* orthorhombic GaSi₃C₃N (Amm2): ML-DFT-r2SCAN effective mass of holes 0.72 m_e
* Al0.1875Ga0.8125As0.3125Sb0.6875/In0.5Al0.0625Ga0.4375As on GaAs(001): ML-HSE06 + SOC (remark: this method failed a lab check) ΔE_v (Al₀.₁₈₇₅Ga₀.₈₁₂₅As₀.₃₁₂₅Sb₀.₆₈₇₅ relative to In₀.₅Al₀.₀₆₂₅Ga₀.₄₃₇₅As) 0.64 eV